Rough figures, taken from calculations and perturbed at random.

The approximate HSE06 hybrid DFT number for the migration barrier (along [1 -1 0]) of interstitial fluorine diffusion in rutile TiO2 (+1 charge state) (remark: At the highest saddle the closed shell isn't the lowest electronic state) is about 3.11 eV.
In this work, the upper bound on the migration barrier (in all three dimensions) for interstitial bromine diffusion in tetragonal SnO (-1 charge state) (remark: The lowest form's or the saddle's largest moves, in the smaller cell and then in HSE06, add up to over 0.8 Å, so HSE06's value is less sure) at the approximate r2SCAN meta-GGA level is 1.3 eV.
The approximate r2SCAN meta-GGA functional places the lowest energy found relative to the nearest pair (charge 0, 4.05 Å apart) for an oxygen monovacancy neighboring carbon replacing oxygen in monoclinic ZrO2 at about 1.21 eV.
Based on approximate r2SCAN+rVV10, the unrelaxed work of separation for SnS2 monolayer/Ca2N (remark: the sheet didn't stay whole) is estimated at 2.68 J/m².
When interstitial In in the amorphous film of an a-Ti0.33(Si,Ge)0.67/Si0.5Ge0.5 contact (site 1, 4 Ge and 3 Si neighbors, sample 1) is treated with approximate r2SCAN (VASP, relaxed), the segregation energy from the bulk is -0.6 eV.
The approximate r2SCAN meta-GGA free energy of segregation to grain boundaries for Ag solute in W at 800 K is -1.39 eV.
This section concerns Cu in an interfacial interstitial site of the Ge-on-Si(111) heterostructure (1.95·10¹⁴ at./cm²) (remark: another sort of site lies lower), whose segregation energy (from the interior of Si) in approximate r2SCAN meta-GGA is 0.02 eV.
Property: hole barrier; system: MoSi2(001) deposited on GeS(100) (remark: this method failed a lab check: a barrier's change between two metals on one substrate); approximate r2SCAN+rVV10 with HSE06 band edges value: about 1.4 eV.
The entry for the GaSb/In0.9375Ga0.0625As0.8125P0.1875 heterojunction grown on GaSb(110) records the approximate HSE06 with spin–orbit coupling hole barrier from the first layer into the second as 0.62 eV.
